Q: What does ML-r²SCAN+rVV10 give for Al4In6Ag9Au6 in Pmmm?
A: The volume is 18.8 Å³ per atom.

Q: What does ML-DFT (r2SCAN) give for MgFe3Co4 in R-3m, no. 166?
A: The spin polarisation of current is 99 %.

Q: What does ML-DFT (r2SCAN) give for Ba2NiPt3Bi4 in P-4m2?
A: The reflectance (650 nm) is 49.5 %.

Task: estimate the ML-r²SCAN+U result for Tl3Ni2F7 in Cmmm.
Answer: log moment slope with log volume 0.07

Q: What does ML-DFT (r2SCAN) give for Y6SbP2Se3 in C2/m, no. 12?
A: The absorption of a small sphere in water (400 to 700 nm) is 11.1 μm²/μm³.

Task: estimate the ML-r²SCAN+rVV10 result for Y5Te6 in C2/m, no. 12.
Answer: reflectance (633 nm) 12.0 %

Task: estimate the ML-DFT (r2SCAN) result for Ga10Fe4Ni6Au5 in P-1, no. 2.
Answer: wavelength (dip in reflectance) 479 nm

Q: What does ML-DFT (r2SCAN) give for ZnBe3Se4 in R3m, no. 160?
A: The predicted gap slope with log volume is 1.54 eV.

Q: What does ML-DFT (r2SCAN) give for Sr2USbO6 in C2/m?
A: The highest phonon frequency is 724 cm-1.

Task: estimate the ML-DFT (r2SCAN) result for Nb6IrSn in Pm-3.
Answer: colour CIELAB (L*) 84.6

Q: What does ML-DFT (r2SCAN) give for Ti2CoAu in P4/mmm?
A: The elastic constant (C13) is 131 GPa.

Q: What does ML-r²SCAN+U give for SrNi7B16O32 in C2, no. 5?
A: The Young's modulus is 239 GPa.

Task: estimate the ML-DFT (r2SCAN) result for La2CoGe4 in Amm2.
Answer: elastic constant (C44) 52.8 GPa

Q: What does ML-DFT (r2SCAN) give for La3FeMoO6S3 in P63/m, no. 176?
A: The hole mass (along c) is 1.26 m_e.

Q: What does ML-DFT (r2SCAN) give for CsLiZn2O3 in Cccm?
A: The gap slope with pressure is 51 meV/GPa.

Q: What does ML-DFT (r2SCAN) give for Mn2Fe2TeSeO2 in Cmcm?
A: The isochoric specific heat at 298 K is 0.394 J/(g K).

Task: estimate the ML-DFT (r2SCAN) result for Y2SiO2S3 in Pnma, no. 62.
Answer: hole mass (along c) 1.82 m_e

Q: What does ML-DFT (r2SCAN) give for Sr5ZnAs3ClO13 in P63/m, no. 176 (at 300 kelvin)?
A: The tunnelling percent of conductivity is 45.2.

Q: What does ML-r²SCAN and r²SCAN+rVV10 give for lead diselenide in Pa-3, no. 205?
A: The ionic permittivity is 17.5.

Q: What does ML-r²SCAN+rVV10 give for VWO4 in P-6m2, no. 187?
A: The cohesive energy is 6.54 eV/atom.

Q: What does ML-DFT (r2SCAN) give for Ti5Sn2C3 in C2/m, no. 12?
A: The resistivity times mean free path along best axis is 13.9 ×10⁻¹⁶ Ω m².

Task: estimate the ML-r²SCAN+U result for the (010) surface of Li2KMn3F12 in C2/c.
Answer: filled surface states above valence top 0.222 eV

Q: What does ML-r²SCAN+U and HSE06 give for KZrV6CrO19 in P-1, no. 2?
A: The highest polar longitudinal frequency is 1062 cm-1.

Q: What does ML-DFT (r2SCAN) give for Cs6RbNaPb8 in Pa-3 (at 300 K)?
A: The median free path (heat carriers) is 14.0 nm.